A S atom occupying a F lattice site in cesium rubidium potassium fluoride (CsRb2K3F6) [C2/m] was studied in ML-r2SCAN with HSE06 band edges (remark: further charges may be stable), where its charge-state transition level (0/-) referenced to the VBM equals 4.47 eV.
Within ML-r2SCAN with HSE06 band edges, a Nb antisite on the Tb site in M-fergusonite NbTbO4 (remark: further charges may be stable; 4f levels left out) is found to have a charge-state transition level (0/-) referenced to the VBM of 4.63 eV.